* Pt(001) on GeO2(110) (rutile structure): ML-r²SCAN+rVV10 with HSE06 band edges E<sub>c</sub> − E<sub>F</sub> at the interface 1.0 eV
* Ir(001)/Sr-ended SrHfO<sub>3</sub>(010): ML-r²SCAN+rVV10 with HSE06 band edges E<sub>c</sub> − E<sub>F</sub> at the interface 2.6 eV